ML-HSE06 gives Bi₂Rb₃S₆Sc (C2/m) an estimated least direct gap with spin-orbit coupling of 2.36 eV.
ML-HSE06 gives K2CaSnSe4 (I-42m) an estimated least direct gap with spin-orbit coupling of 2.91 eV.
ML-r2SCAN+rVV10 predicts that Ca4Sb2Te (I4/mmm) has an estimated least direct gap with spin-orbit coupling of 1.32 eV.
ML-r2SCAN+rVV10 predicts that C₁₆H₁₀HgN₄S₂ (P1̄) has an estimated least direct gap with spin-orbit coupling of 2.36 eV.